Task: estimate the ML-DFT (r2SCAN) result for BaLa<sub>4</sub>In<sub>5</sub> in Cmmm, #65.
Answer: hyperbolic bandwidth 0.00 eV

Q: What does ML-DFT (r2SCAN) give for Ti<sub>4</sub>SnNb<sub>2</sub>Te in P-6m2, #187?
A: The hyperbolic bandwidth is 0.00 eV.

Q: What does ML-DFT (r2SCAN) give for GaNbSe<sub>2</sub> in P-6m2, #187?
A: The hyperbolic bandwidth is 0.00 eV.

Q: What does ML-DFT (r2SCAN) give for Sc<sub>6</sub>RuIn<sub>2</sub> in P-62m, #189?
A: The hyperbolic bandwidth is 0.00 eV.

Q: What does ML-DFT (r2SCAN) give for YTaCo in Imma?
A: The hyperbolic bandwidth is 0.00 eV.

Q: What does ML-DFT (r2SCAN) give for SrYGa<sub>6</sub> in P4/mmm, #123?
A: The hyperbolic bandwidth is 0.00 eV.

Q: What does ML-DFT (r2SCAN) give for Y<sub>2</sub>CoCuAl<sub>4</sub> in Amm2, #38?
A: The hyperbolic bandwidth is 0.00 eV.

Task: estimate the ML-DFT (r2SCAN) result for FeNi<sub>2</sub>GeN in P4/mmm, #123.
Answer: hyperbolic bandwidth 0.00 eV

Q: What does ML-DFT (r2SCAN) give for Pt2Zn in C2/m?
A: The hyperbolic bandwidth is 0.00 eV.

Task: estimate the ML-DFT (r2SCAN) result for UGaCu<sub>4</sub>Pd<sub>2</sub>Rh<sub>2</sub> in I4/mmm, #139.
Answer: hyperbolic bandwidth 0.00 eV

Q: What does ML-DFT (r2SCAN) give for PdAu<sub>7</sub>In<sub>4</sub> in P-1, #2?
A: The hyperbolic bandwidth is 0.00 eV.

Q: What does ML-DFT (r2SCAN) give for Hf<sub>4</sub>Pt<sub>3</sub>Fe in R-3m, #166?
A: The hyperbolic bandwidth is 0.00 eV.

Q: What does ML-DFT (r2SCAN) give for InLaIr in Pnma, #62?
A: The hyperbolic bandwidth is 0.00 eV.

Q: What does ML-DFT (r2SCAN) give for Ba8AuGa2 in C2/m?
A: The hyperbolic bandwidth is 0.00 eV.

Task: estimate the ML-DFT (r2SCAN) result for Ti<sub>2</sub>Cu<sub>4</sub>Zn<sub>3</sub> in P-3m1, #164.
Answer: hyperbolic bandwidth 0.00 eV

Q: What does ML-r2SCAN+rVV10 give for La<sub>2</sub>Ag<sub>2</sub>BiAs in P-6m2, #187?
A: The hyperbolic bandwidth is 0.00 eV.

Q: What does ML-DFT (r2SCAN) give for PdZn<sub>2</sub>Ga<sub>2</sub>Al in P4/mmm, #123?
A: The hyperbolic bandwidth is 0.00 eV.

Q: What does ML-DFT (r2SCAN) give for WFe<sub>2</sub>Pd in P4/mmm, #123?
A: The hyperbolic bandwidth is 0.00 eV.

Q: What does ML-DFT (r2SCAN) give for Sr<sub>2</sub>RhAgIn<sub>4</sub> in P4mm, #99?
A: The hyperbolic bandwidth is 0.00 eV.

Q: What does ML-DFT (r2SCAN) give for Ti<sub>4</sub>Mn<sub>3</sub>Si<sub>4</sub>Ge<sub>4</sub>Mo<sub>3</sub> in Amm2, #38?
A: The hyperbolic bandwidth is 0.00 eV.

Q: What does ML-r2SCAN+rVV10 give for CeS<sub>5</sub> in Cmcm, #63?
A: The hyperbolic bandwidth is 0.02 eV.

Task: estimate the ML-DFT (r2SCAN) result for O<sub>2</sub>Co<sub>3</sub> in I-4m2, #119.
Answer: hyperbolic bandwidth 0.03 eV

Q: What does ML-DFT (r2SCAN) give for Sr<sub>2</sub>Pd<sub>3</sub>Pt in R-3m, #166?
A: The hyperbolic bandwidth is 0.00 eV.

Q: What does ML-DFT (r2SCAN) give for Y<sub>7</sub>ZnFe<sub>2</sub>Ir<sub>4</sub>Au in Ima2, #46?
A: The hyperbolic bandwidth is 0.00 eV.

Q: What does ML-DFT (r2SCAN) give for CoPtCu in P4/nmm?
A: The hyperbolic bandwidth is 0.00 eV.

Task: estimate the ML-DFT (r2SCAN) result for CaIrGa<sub>4</sub> in Cmcm, #63.
Answer: hyperbolic bandwidth 0.00 eV

Q: What does ML-DFT (r2SCAN) give for HfFe<sub>4</sub>Ir<sub>9</sub>Pd<sub>2</sub> in I4mm, #107?
A: The hyperbolic bandwidth is 0.00 eV.

Task: estimate the ML-DFT (r2SCAN) result for Pd2BeSn in Pmn21.
Answer: hyperbolic bandwidth 0.00 eV

Q: What does ML-DFT (r2SCAN) give for Ca<sub>6</sub>In<sub>6</sub>Ga<sub>3</sub>B<sub>2</sub>Rh<sub>4</sub> in P-1, #2?
A: The hyperbolic bandwidth is 0.00 eV.

Q: What does ML-DFT (r2SCAN) give for Li4RhH5 in I4/mmm?
A: The hyperbolic bandwidth is 0.05 eV.

Q: What does ML-DFT (r2SCAN) give for Sc<sub>10</sub>CuNi<sub>3</sub>Ag<sub>4</sub>P<sub>2</sub> in I4/mcm, #140?
A: The hyperbolic bandwidth is 0.00 eV.

Task: estimate the ML-DFT (r2SCAN) result for SrIr<sub>6</sub>B<sub>4</sub> in P6/mmm, #191.
Answer: hyperbolic bandwidth 0.00 eV